formula & symmetry & case & theory & remark & result \\
\hline
BaSn(PO4)2 & C2/m & Ni on Sn's site, in the growth that favours it most & ML-r2SCAN with HSE06 band edges & further charges may be stable & formation energy with Fermi level in mid gap 0.80 eV \\
CaBeO2 & Cmcm & - & ML-r²SCAN & - & shear modulus 74 GPa \\
Al4Zn4P4Se3S & P-1 & - & ML-r2SCAN+rVV10 & - & mean lattice thermal conductivity with one isotope of each element at 300 K by the Boltzmann equation in r2SCAN 13.3 W/(m K) \\
Ca2MgP2 & Cmc2_1 & - & ML-r²SCAN & - & electronic permittivity 7.05 \\
Sc3BiS & Pnma & - & ML-r²SCAN & - & resistivity at 300 K 121 μΩ cm \\
Ta2NbRuPt2 & Pmma & - & ML-r²SCAN & - & energy of formation -0.56 eV per atom \\
amorphous Si20.6B15.9Ca2.3O49N12.2 & - & - & ML-r²SCAN & a learned potential made the glass & static dielectric constant 4.82 \\
amorphous Al34.5Y10.9O27.3N27.3 & - & - & ML-r2SCAN+rVV10 & a learned potential made the glass & density 3.69 g/cm³ \\
P19H12O2Hf2 & C2/c & - & ML-HSE06 & - & predicted band gap 1.22 eV \\
amorphous Ge4Se43Te53 & - & - & ML-r2SCAN+rVV10 & a learned potential made the glass & formation energy 0.09 eV/atom \\
fcc Au & - & dilute Sc dopant & ML-r²SCAN & - & heat of solution from its element -2.52 eV \\
interface between Be and F-terminated diamond(100) & - & - & ML-r2SCAN with HSE06 band edges & this method failed a lab check & electron barrier 1.30 eV \\
spinel ZnRh2O4(111) with an orthorhombic Si2CN4(100) overlayer & - & - & ML-r2SCAN+rVV10 & this method failed a lab check & work of separation 1.78 J/m² \\
B2SbP & P-4m2 & - & ML-r2SCAN, quasi-harmonic to first order & - & mean linear thermal expansion at 300 K by r2SCAN 4.0 10⁻⁶/K \\
Pd2Bi2Te & Cmc21 & - & ML-r²SCAN & - & plasma frequency 3.49 eV \\
interface of MgO with MgxZn1−xO (x = 0.1875), (0001) orientation, at the in-plane lattice constant of ZnO & - & - & ML-HSE06 + spin-orbit coupling & this method failed a lab check & hole barrier from the first layer into the second -0.61 eV \\
amorphous gallium-silicon-tellurium-sulfur (17 at.% Ga, 47 at.% Si, 26 at.% Te and 10 at.% S) & - & - & ML-r2SCAN+rVV10 & a learned potential made the glass & formation energy -0.04 eV/atom \\
AgTe5Pd3(001) surface & P2/m & - & an ML model of the study of adsorption in HSE06 (starting from r2SCAN's structures) & - & adsorption energy of CO by HSE06 -0.20 eV \\
Sr2RhVO6 & I4/m & substitutional fluorine impurity at the oxygen site (F_O) & ML-r2SCAN with HSE06 band edges & further charges may be stable & transition level above valence band (+1/0) 1.49 eV \\
ordered ZnSe0.2Te0.8 & I-4m2 & tellurium monovacancy (V_Te) & ML-HSE06 & further charges may be stable & transition level above valence band (0/-1) 1.55 eV \\
amorphous Ti53Nb34Sr13 oxide & - & - & ML-r2SCAN with HSE06's shift & a learned potential made the glass; this method failed a lab check & predicted Tauc gap 4.15 eV \\
amorphous SiO2/HfO2 stack with an oxide layer whose cations are 50% dysprosium and 50% lithium & - & - & ML-r²SCAN & a learned potential made the glass; this method failed a lab check; the HfO2 is largely crystalline & threshold shift -0.677 V \\
amorphous SiO2/HfO2 with an oxide layer of 75% Pa and 25% Ga & - & - & ML-r²SCAN & a learned potential made the glass; this method failed a lab check; the HfO2 is largely crystalline & threshold shift -0.133 V \\
TiAl(101)/ScB2(10−11) interface & - & - & ML-r2SCAN+rVV10 & this method failed a lab check & work of separation 3.21 J/m² \\
Ti3Ga2Ge2Ru5Se & I4/mmm & - & ML-r²SCAN & - & predicted band gap 0.00 eV \\
AlSiTe3(20-1) surface & C2/m & from the bulk band edges & ML-r2SCAN+rVV10 & - & ionization potential 5.33 eV \\
PbMg2F6 & P-31m & - & ML-r²SCAN & - & hole mass 1.33 m_e \\
bilayer selenium & - & - & ML-r2SCAN+rVV10 & this method failed a lab check & work of separation 0.298 J/m² \\
Sm4Mg7Ge6 & C2/m & (001) surface & ML-r²SCAN & - & surface energy 0.91 J/m² \\
amorphous Si0.879N0.121:H (9 at.% H, 2.381 g/cc) & - & - & ML-r²SCAN & a learned potential made the glass & static dielectric constant 16.0 \\
TiGa3 on AlGaAs2(001) & - & - & ML-r2SCAN with HSE06 band edges & this method failed a lab check & electron barrier 0.84 eV \\
Ti4Zn3Al2(100) surface & C2/m & - & ML-r²SCAN & - & surface energy 1.75 J/m² \\